These calculated values have been blurred a little, so none is exact.

The interface segregation energy with respect to a bulk-like site in In$_{0.5}$Ga$_{0.5}$P obtained with approximate DFT (r2SCAN) for a substitutional S impurity (As or P site) at the In$_{0.5}$Ga$_{0.5}$P/GaAs(001) interface (1.56 x 10^14 cm^-2) is 0.0 eV.
Entry for interstitial F at the In$_{0.5}$Al$_{0.5}$As/InP(001) interface (1.43 x 10^14 cm^-2): approximate DFT (r2SCAN) interface segregation energy with respect to a bulk-like site in InP = -0.6 eV.
In the case of Mn in place of Al or Ga at the interface of Al0.5Ga0.5As on GaAs(001) (1.56×10¹⁴ per cm²), the interface segregation energy with respect to a bulk-like site in GaAs from approximate hybrid DFT (HSE06) is -0.05 eV.
The approximate DFT (r2SCAN) number for the interface segregation energy with respect to a bulk-like site in GaAs of a substitutional Ge impurity (Al or Ga site) at the Al$_{0.25}$Ga$_{0.75}$As/GaAs(001) interface (0.78 x 10^14 cm^-2) is about 0.0 eV.
Turning to zinc substituted for germanium or silicon at the interface of Si$_{0.75}$Ge$_{0.25}$ grown on Si(001) (1.69 x 10^14 cm^-2) (remark: the alloy is an ordered stand-in), the approximate hybrid DFT (HSE06) interface segregation energy with respect to a bulk-like site in Si$_{0.75}$Ge$_{0.25}$ amounts to about -0.03 eV.
Modelling the Si$_{0.5}$Ge$_{0.5}$/Ge(001) heterojunction with an interfacial Ge or Si atom replaced by Zn (1.55 x 10^14 cm^-2) (remark: the alloy is an ordered stand-in) with approximate DFT (r2SCAN), one finds that the interface segregation energy E$_{seg}$ with respect to bulk Ge is about 0.0 eV.
If approximate hybrid DFT (HSE06) is used for Pb_Ge or Pb_Si at the interface between Si and the Si$_{0.75}$Ge$_{0.25}$(001) substrate (1.66 x 10^14 cm^-2) (remark: the alloy is an ordered stand-in), the resulting interface segregation energy with respect to a bulk-like site in Si$_{0.75}$Ge$_{0.25}$ is about -0.02 eV.
Our approximate hybrid DFT (HSE06) estimate of the interface segregation energy E$_{seg}$ with respect to bulk Si for interstitial sodium at the interface of germanium grown on (110)-oriented silicon (1.59 x 10^14 cm^-2) is -0.35 eV.
Note on the Si$_{0.5}$Ge$_{0.5}$/Ge(001) heterojunction with an interfacial Ge or Si atom replaced by As (1.55 x 10^14 cm^-2) (remark: the alloy is an ordered stand-in): interface segregation energy E$_{seg}$ with respect to bulk Ge with approximate hybrid DFT (HSE06) is -0.1 eV.
Density functional theory with approximate DFT (r2SCAN) puts the interface segregation energy E$_{seg}$ with respect to bulk Si for interstitial hydrogen at the interface of germanium grown on (110)-oriented silicon (1.59 x 10^14 cm^-2) at about -0.07 eV.
Approximate DFT (r2SCAN) predicts the interface segregation energy with respect to a bulk-like site in GaN for a substitutional Be impurity (Ga or In site) at the In$_{0.25}$Ga$_{0.75}$N/GaN(0001) interface (2.85 x 10^14 cm^-2) to be about -0.29 eV.
[approximate hybrid DFT (HSE06)] The interface segregation energy with respect to a bulk-like site in Si$_{0.75}$Ge$_{0.25}$ for Te_Ge or Te_Si at the interface between Si and the Si$_{0.75}$Ge$_{0.25}$(001) substrate (1.66 x 10^14 cm^-2) (remark: the alloy is an ordered stand-in) is about -0.1 eV.
The predicted interface segregation energy with respect to a bulk-like site in GaN for Bi substituting for N at the AlN/GaN(0001) heterointerface (0.71 x 10^14 cm^-2), using approximate DFT (r2SCAN), is about 0.0 eV.
Approximate DFT (r2SCAN) interface segregation energy E$_{seg}$ with respect to bulk Ge for interstitial chlorine at the interface of germanium grown on (001)-oriented silicon (0.84 x 10^14 cm^-2) (remark: another sort of site lies lower): about -0.17 eV.
